Surrogate-model predictions

At the ML-predicted DFT-HSE06 level, the aluminum-chlorine pair (AlC–ClC) in 3C-silicon carbide in F-43m shows an E<sub>bind</sub> for Fermi energy at the conduction band edge (energy released on pairing) of 0.79 eV.

According to estimated DFT-HSE06, the calcium-calcium pair (CaHf–CaHf) in baddeleyite-type hafnia (remark: shallow levels aren't counted) has a (+/0) level's depth below the conduction band minimum of 5.35 eV.